Surrogate-model predictions

Pm-3m HoTl(100)/Fm-3m lanthanum bismuthide (100) stack
functional: surrogate r2SCAN+rVV10
work of separation: 1.5 J/m²

P-3m1 Pr2O2S(0001) on P4mm PbTiO3(100)
functional: surrogate r2SCAN+rVV10
work of separation: 1.3 J/m²

Fm-3m sodium chloride (110)/P6_3/mmc boron nitride (0001) stack
functional: surrogate r2SCAN+rVV10
work of separation: 0.2 J/m²

Fm-3m aluminum(111)/P6/mmm niobium diboride (0001) stack
functional: surrogate r2SCAN+rVV10
work of separation: 4.2 J/m²

Pm-3m TmTl(110)/C2/m CuAl(10-1) stack
functional: surrogate r2SCAN+rVV10
work of separation: 2.2 J/m²

I4/m Ti5Te4(100)/Fm-3m sodium bromide (110) stack
functional: surrogate r2SCAN+rVV10
remark: this method failed a lab check: work of separation
work of separation: 0.2 J/m²

R-3 La4Ti3O12(10-14)/P2_1/m zirconium triselenide (001) stack
functional: surrogate r2SCAN+rVV10
work of separation: 0.4 J/m²

Pm-3m TiRu(100)/Pm-3m trinickel silicide (100) stack
functional: surrogate r2SCAN+rVV10
work of separation: 5 J/m²

Fd-3m ZrMo2(110) on P63mc AlN(11-20)
functional: surrogate r2SCAN+rVV10
remark: this method failed a lab check: work of separation
work of separation: 2.7 J/m²

P2_13 rhodium silicide (110)/R-3c nickel carbide (10-14) stack
functional: surrogate r2SCAN+rVV10
work of separation: 4.5 J/m²

Pm-3m KMgF3(100) on P4/nmm AgLaOS(102)
functional: surrogate r2SCAN+rVV10
work of separation: 1 J/m²

P6_3/mmc manganese arsenide (10-10)/P4/nmm tin monoxide (001) stack
functional: surrogate r2SCAN+rVV10
remark: this method failed a lab check: work of separation
work of separation: 0.7 J/m²